Surrogate-model predictions

estimated HSE06 run on 4H-SiC (P63mc), Cr on C's site next to P on C's site finished: binding energy of the complex (Cr_{C} (q = +2) + P_{C} (q = +1) → (Cr_{C}–P_{C}) (q = +3), positive if bound) = -0.69 eV
ML-HSE06 run on polar orthorhombic hafnium(IV) oxide (No. 29), complex of a Ta atom occupying a Hf lattice site and a Cu interstitial finished: binding energy of the complex (Ta_{Hf} (q = 0) + Cu_{i} (q = -1) → (Ta_{Hf}–Cu_{i}) (q = -1), positive if bound) = 0.77 eV
ML-predicted HSE06 run on θ-aluminum(III) oxide (No. 12), complex of a Hf atom occupying an Al lattice site and a Na interstitial finished: binding energy of the complex (Hf_{Al} (q = +1) + Na_{i} (q = +1) → (Hf_{Al}–Na_{i}) (q = +2), positive if bound) = -0.41 eV
ML-HSE06 run on Si (elemental silicon), complex of a substitutional As dopant and a Na interstitial finished: binding energy of the complex (neutral pair from neutral constituents, positive if bound) = 0.09 eV
ML-HSE06 run on wurtzite GaN (P63mc), S on N's site next to W on Ga's site finished: binding energy of the complex (S_{N} (q = +1) + W_{Ga} (q = +2) → (S_{N}–W_{Ga}) (q = +3), positive if bound) = -1.2 eV